Estimates, from a fitted model

# ML-estimated fundamental band gap [eV]; ML-estimated high-frequency permittivity; ML-estimated rigidity modulus [GPa]; ML-estimated thermal conductivity [W/(cm K)]
NaIrO2.76Br0.24: 0.12, 9, 35, 0.0259
Al0.8Au0.2Cl3: 2.78, 2.8, 5.0, 0.0131
ScCuSe0.02S1.98: 1.86, 8.0, 38, 0.0235
Ba2Ca3Cl2O4: 5.57, 3.4, 34, 0.0204
holmium sesquiselenide (Ho2Se3): 2.01, 6.8, 29, 0.0198
Ca2.5Ce1.5Bi3: 0.24, 14, 24, 0.0136
Rb0.7K0.3YTe2O6: 3.70, 3.5, 20, 0.0118
AsNbO4: 3.10, 5.0, 36, 0.0201
Be2EuSb2 (P-3m1): 0.61, 12, 34, 0.066
EuNb0.95Ta0.05O4: 4.49, 4.5, 65, 0.0370
Al0.99Fe0.01Sb0.99Te0.01: 1.56, 10, 30, 0.258
Au3Ca5FO9: 2.45, 4.4, 47, 0.0207
Ga2Li2Se6Si: 3.11, 5.6, 19, 0.0181
SrCe3Au2O10: 2.22, 5.7, 55, 0.0268
Cs0.96K0.04RbP2Se8: 2.29, 5.0, 7.1, 0.0063
KCrS4: 1.48, 5.4, 10, 0.0170
Cs0.97H0.03F: 9.64, 2.2, 9, 0.0074
Zn0.08Mg0.92Sc2O4: 5.83, 3.6, 79, 0.095
Cs3Nb1.8V0.2AsSe11: 1.28, 6.1, 9, 0.0054
AgBiP1.8As0.2Se6: 1.37, 10, 14, 0.0097
Ag3LuTe3: 0.55, 11, 16, 0.00418
EuZrSiSe5: 1.62, 7.1, 20, 0.0100
AuF3Rb: 1.89, 4.7, 12, 0.0188
Nd3WO6I0.06Br2.94: 3.30, 4.5, 42, 0.0127